Ba<sub>4</sub>SiTeSe (I2<sub>1</sub>2<sub>1</sub>2<sub>1</sub>, No. 24) by ML-r²SCAN+rVV10 -> formation enthalpy -1.4 eV atom⁻¹
Ca<sub>2</sub>Te<sub>3</sub>Au<sub>2</sub>O<sub>14</sub> (P2<sub>1</sub>/c, No. 14) by ML-hybrid DFT (HSE06) -> optical dielectric constant 3.9
BeCa<sub>4</sub>O<sub>5</sub> (Immm, No. 71), temperature: 300 K by ML-r²SCAN+U -> κ<sub>L</sub> (isotopically pure) 7 W/m·K
Y<sub>2</sub>O<sub>3</sub> (R-3c, No. 167), N atom occupying an O lattice site by ML-hybrid DFT (HSE06) (remark: further charges may be stable) -> (0/-1) level relative to the valence band maximum 2.4 eV
Ba dissolved in Ta at 650 K by ML-DFT (r2SCAN) -> Gibbs energy of GB segregation -1.7 eV
Hf<sub>3</sub>Pt<sub>12</sub>Al(001) surface (P4/mmm, No. 123) by ML-DFT (PBEsol) -> work function φ 4.8 eV
amorphous Hf–Al–Mg–O–N (26.1 at.% Hf, 8.8 at.% Al, 7.1 at.% Mg, 29 at.% O and 29 at.% N) by ML-r²SCAN+rVV10 (remark: a learned potential made the glass) -> E 159 GPa
Sc2TiSnO6 (P-31c) by ML-r²SCANh (remark: without LO-TO splitting) -> highest-frequency Γ mode without LO–TO splitting 681 cm⁻¹
Y<sub>2</sub>TaNbO<sub>8</sub>(001) surface (I4<sub>1</sub>/a, No. 88) by ML-DFT (r2SCAN) -> ionization potential 7.4 eV
P<sub>2</sub>Te (P4/nmm, No. 129) by ML-DFT (r2SCAN) -> ρ(300 K) 30 μΩ cm
tetragonal Tb<sub>2</sub>O<sub>2</sub>Te (101)/half-Heusler LiZnN (110) heterointerface by ML-r²SCAN+rVV10 with HSE06 band edges (remark: 4f levels left out) -> valence band offset of Tb<sub>2</sub>O<sub>2</sub>Te with respect to LiZnN 0.3 eV
LiTlPaCl<sub>6</sub>(11-22) surface (P-31c, No. 163) by ML-r²SCAN+rVV10 -> ionization potential 4.7 eV
Se<sub>2</sub>O<sub>4</sub>(P<sub>2</sub>O<sub>7</sub>) (Pnma, No. 62), O vacancy by ML-hybrid DFT (HSE06) (remark: further charges may be stable) -> (+1/0) level relative to the valence band maximum 1.2 eV
Sn (P6<sub>3</sub>/mmc, No. 194), Sr as a dilute alloying solute by ML-DFT (r2SCAN) -> solution enthalpy referenced to the pure solute element -0.5 eV
amorphous Hf<sub>24.4</sub>Te<sub>4.1</sub>Al<sub>3.1</sub>Lu<sub>2.7</sub>O<sub>65.7</sub> by ML-r²SCAN+rVV10 (remark: a learned potential made the glass) -> E 128 GPa
Na<sub>2</sub>MnO<sub>2</sub> (Ibam, No. 72) by ML-DFT (PBEsol) -> B<sub>0</sub> 66 GPa
monoclinic Pt<sub>5</sub>Se<sub>4</sub> (001) with a tetragonal Zr<sub>9</sub>S<sub>2</sub> (001) overlayer by ML-r²SCAN+rVV10 (remark: this method failed a lab check) -> W<sub>sep</sub> 3.3 J m-2
K<sub>8</sub>Sb<sub>2</sub>Se(001) surface (Immm, No. 71) by ML-DFT (r2SCAN) -> ionization potential 2.0 eV
Ca2BiInO6 (I4/m), (110) surface, from the bulk band edges by ML-hybrid DFT (HSE06) -> ionization potential 6.2 eV
Ge/Ge on ZnS0.0625Te0.9375(001) by ML-HSE06 with spin–orbit coupling (remark: this method failed a lab check) -> valence band offset of the first layer with respect to the second layer 0.0 eV
Hg<sub>0.0625</sub>Mg<sub>0.9375</sub>S<sub>0.625</sub>Te<sub>0.375</sub>/MgS<sub>0.125</sub>Se<sub>0.3125</sub>Te<sub>0.5625</sub> heterojunction, strained to GaSb (110) by ML-HSE06 with spin–orbit coupling (remark: this method failed a lab check) -> valence band offset of Hg<sub>0.0625</sub>Mg<sub>0.9375</sub>S<sub>0.625</sub>Te<sub>0.375</sub> with respect to MgS<sub>0.125</sub>Se<sub>0.3125</sub>Te<sub>0.5625</sub> 0.0 eV
Sb (0001) deposited on Sr-terminated SrSnO<sub>3</sub> (010) by ML-r²SCAN+rVV10 (remark: this method failed a lab check) -> W<sub>sep</sub> 0.4 J m-2
LiAg3Se2 (R-3m) by ML-DFT (r2SCAN) -> m<sub>h</sub>* 0.7 m₀
Co3Cr on amorphous ZrO2 by ML-DFT (r2SCAN) (remark: a learned potential made the glass; this method failed a lab check) -> gate electrode EWF 4.3 eV
Cu<sub>3</sub>AgP<sub>8</sub> (Pc, No. 7) by ML-r²SCAN+rVV10 (remark: without LO-TO splitting) -> highest-frequency Γ mode without LO–TO splitting 497 cm⁻¹
Rh (100)/ML PtTe<sub>2</sub> contact by ML-r²SCAN+rVV10 -> unrelaxed work of separation W<sub>sep</sub> 2.2 J m-2
AgGaGeO<sub>4</sub> (I-4, No. 82), Ga on the Ge site by ML-DD-RSH-CAM (remark: further charges may be stable) -> (0/-1) level relative to the valence band maximum 2.2 eV
Rb<sub>3</sub>TcF<sub>8</sub> (P6<sub>3</sub>mc, No. 186) by ML-DFT (r2SCAN) (remark: without LO-TO splitting) -> highest-frequency Γ mode without LO–TO splitting 623 cm⁻¹
In<sub>2</sub>SnSe (I-42d, No. 122), Se on the In site by ML-hybrid DFT (HSE06) (remark: further charges may be stable) -> (+1/0) level relative to the valence band maximum 0.1 eV
β-Al1.5Ga0.5O3/β-AlGaO3 on β-Ga2O3(001) by an ML model of a dielectric-dependent hybrid with spin–orbit coupling (remark: this method failed a lab check) -> valence band offset of β-Al<sub>1.5</sub>Ga<sub>0.5</sub>O<sub>3</sub> with respect to β-AlGaO<sub>3</sub> -0.2 eV
Zr<sub>5</sub>AlPb<sub>3</sub>(10-12) surface (P6<sub>3</sub>/mcm, No. 193) by ML-DFT (r2SCAN) -> work function φ 3.9 eV
Lu<sub>2</sub>ZnZrO<sub>6</sub> (P2<sub>1</sub>/c, No. 14) by ML-r²SCAN+U -> B<sub>0</sub> 171 GPa